Surrogate-model predictions

compound, space group, system, functional, remark, result
beta-silicon nitride, -, Se-C pair (SeN–CN), ML-predicted HSE06, -, binding energy E_b for neutral defects (energy cost of separating the pair) 3.61 eV
low quartz (silica), -, As-Ag pair (AsSi–AgSi), ML-predicted HSE06, shallow levels aren't counted, (0/-1) CTL above the VBM 2.45 eV
wurtzite GaN, P63mc, Ca on Ga's site next to Se on N's site, ML-predicted HSE06, -, binding energy E_b for neutral defects (energy cost of separating the pair) 3.11 eV
wurtzite aluminum nitride, "P63mc, #186", Mo-Mo pair (MoAl–MoAl), estimated HSE06, -, binding energy E_b for Mo_Al⁺² + Mo_Al⁺² → (Mo_Al-Mo_Al)⁺⁴ (energy cost of separating the pair) -1.64 eV
NiSi2, Fm-3m, "F migration by the vacancy mechanism, fluorite-type, on Si's site, paired with a vacancy of Si", ML-estimated r2SCAN, -, migration barrier 1.54 eV
3C-SiC, F-43m, Au on C's site next to Sb on Si's site, ML-HSE06, -, binding energy E_b for Au_C⁺¹ + Sb_Si⁺¹ → (Au_C-Sb_Si)⁺² (energy cost of separating the pair) -0.15 eV
θ-aluminum oxide, "C2/m, #12", C-Mg pair (C_i–Mg_Al), ML-HSE06, -, binding energy E_b for Mg_Al⁻¹ + C_i⁺² → (Mg_Al-C_i)⁺¹ (energy cost of separating the pair) 1.52 eV
germanium-I, -, F-F pair (F_i–F_Ge), ML-estimated HSE06, -, binding energy E_b for F_Ge⁺¹ + F_i⁻¹ → (F_Ge-F_i)⁰ (energy cost of separating the pair) 1.86 eV
HfO2, Pca21, P on Hf's site next to Sr on Hf's site, estimated HSE06, -, binding energy E_b for neutral defects (energy cost of separating the pair) 4.3 eV
zinc-blende gallium phosphide, -, O-Mg pair (OP–MgGa), surrogate HSE06, shallow levels aren't counted, (-1/-2) CTL above the VBM 1.9 eV
rutile tin dioxide, "P42/mnm, #136", "migration of the Fe interstitial, doubly positive", estimated r2SCAN, -, migration barrier 0.64 eV
HfZrO4 (HZO), "Pc, #7", "C-Si pair (C_i–Si_Hf), alloy in an ordered configuration", ML-HSE06, shallow levels aren't counted, (+4/+2) CTL above the VBM 2.91 eV
C, Fd-3m, Au on C's site next to Zn on C's site, surrogate HSE06, shallow levels aren't counted, (-1/-2) CTL below the CBM 1.61 eV
beta-gallium(III) oxide, "C2/m, #12", Si-Hf pair (SiO–HfGa), surrogate HSE06, -, binding energy E_b for neutral defects (energy cost of separating the pair) 0.75 eV
cubic gallium arsenide, -, Sr-Na pair (SrGa–NaGa), ML-HSE06, -, binding energy E_b for Na_Ga⁰ + Sr_Ga⁰ → (Na_Ga-Sr_Ga)⁰ (energy cost of separating the pair) 0.65 eV
bixbyite In2O3, Ia-3, Hf on In's site next to Se on O's site, ML-predicted HSE06, shallow levels aren't counted, (+7/+5) CTL above the VBM 0.33 eV